Estimates for ideal, clean interfaces

{"formula": "Cu (100) on a Tl2O (0001) substrate", "xc": "ML-estimated r2SCAN+rVV10", "remark": "this method failed a lab check: work of separation", "work of separation (WoS) [J m⁻²]": 1.19}
{"formula": "Pnnm CrB4(101) on P63/mmc BaAgP(10-10)", "xc": "ML-estimated r2SCAN+rVV10", "remark": "this method failed a lab check: work of separation", "work of separation (WoS) [J m⁻²]": 0.95}
{"formula": "WB2 (0001) on a NbB2 (10-11) substrate", "xc": "ML-estimated r2SCAN+rVV10", "work of separation (WoS) [J m⁻²]": 5.06}
{"formula": "Ni3P (110) on a LaAsTe (101) substrate", "xc": "ML-estimated r2SCAN+rVV10", "remark": "this method failed a lab check: work of separation", "work of separation (WoS) [J m⁻²]": 1.25}
{"formula": "K2PdCl6 (111) on a La2GeI2 (0001) substrate", "xc": "ML-estimated r2SCAN+rVV10", "work of separation (WoS) [J m⁻²]": 0.2}
{"formula": "Pm-3m YB6(111) on P21/m ZrTe3(001)", "xc": "ML-estimated r2SCAN+rVV10", "work of separation (WoS) [J m⁻²]": 0.55}
{"formula": "LiPd (10-10) on a PdSi (111) substrate", "xc": "ML-estimated r2SCAN+rVV10", "work of separation (WoS) [J m⁻²]": 3.53}
{"formula": "Fm-3m MgS(100) on Pnma SrHfO3(101)", "xc": "ML-estimated r2SCAN+rVV10", "work of separation (WoS) [J m⁻²]": 0.9}
{"formula": "P63/mmc Ta3AlC2(0001) on Pm-3m YbPd(111)", "xc": "ML-estimated r2SCAN+rVV10", "work of separation (WoS) [J m⁻²]": 3.62}
{"formula": "cubic ZrO2 (111) on a RbNdS2 (0001) substrate", "xc": "ML-estimated r2SCAN+rVV10", "work of separation (WoS) [J m⁻²]": 0.2}
{"formula": "Pmmn Cu3Sn(001) on Pm-3m SrTiO3(100)", "xc": "ML-estimated r2SCAN+rVV10", "remark": "this method failed a lab check: work of separation", "work of separation (WoS) [J m⁻²]": 0.73}
{"formula": "TbHg (110) on an YZn (110) substrate", "xc": "ML-estimated r2SCAN+rVV10", "work of separation (WoS) [J m⁻²]": 2.46}
{"formula": "P-3m1 NiTe2(0001) on P21/m PbTi3O7(001)", "xc": "ML-estimated r2SCAN+rVV10", "remark": "this method failed a lab check: work of separation", "work of separation (WoS) [J m⁻²]": 0.46}
{"formula": "V3Si (110) on a MgAg (110) substrate", "xc": "ML-estimated r2SCAN+rVV10", "work of separation (WoS) [J m⁻²]": 2.76}
{"formula": "TiSe2 (0001) on a MgB9N (0001) substrate", "xc": "ML-estimated r2SCAN+rVV10", "remark": "this method failed a lab check: work of separation", "work of separation (WoS) [J m⁻²]": 0.84}
{"formula": "Ni2In3 (0001) on a Mg2Ge (111) substrate", "xc": "ML-estimated r2SCAN+rVV10", "remark": "this method failed a lab check: work of separation", "work of separation (WoS) [J m⁻²]": 1.92}
{"formula": "ZrPtGe (101) on a Ba3As2O8 (0001) substrate", "xc": "ML-estimated r2SCAN+rVV10", "remark": "this method failed a lab check: work of separation", "work of separation (WoS) [J m⁻²]": 1.07}
{"formula": "TaIr3 (100) on a TaS2 (0001) substrate", "xc": "ML-estimated r2SCAN+rVV10", "work of separation (WoS) [J m⁻²]": 2.84}
{"formula": "Co2FeSi (110) on an AlInP2 (112) [zincblende (110)] substrate", "xc": "ML-estimated r2SCAN+rVV10", "remark": "this method failed a lab check: work of separation", "work of separation (WoS) [J m⁻²]": 2.35}
{"formula": "Cd (10-11) on a Sc2Te3 (001) substrate", "xc": "ML-estimated r2SCAN+rVV10", "remark": "this method failed a lab check: work of separation", "work of separation (WoS) [J m⁻²]": 0.6}
{"formula": "Co2FeAl (110) on an InTe (100) substrate", "xc": "ML-estimated r2SCAN+rVV10", "work of separation (WoS) [J m⁻²]": 1.56}
{"formula": "FeAl3Si2 (001) on a VP (10-10) substrate", "xc": "ML-estimated r2SCAN+rVV10", "work of separation (WoS) [J m⁻²]": 2.72}
{"formula": "Im-3m Li(110) on I4/mcm Mo2B(001)", "xc": "ML-estimated r2SCAN+rVV10", "work of separation (WoS) [J m⁻²]": 2.33}
{"formula": "cubic La (111) on an AgCu2PS4 (010) substrate", "xc": "ML-estimated r2SCAN+rVV10", "remark": "this method failed a lab check: work of separation", "work of separation (WoS) [J m⁻²]": 3.13}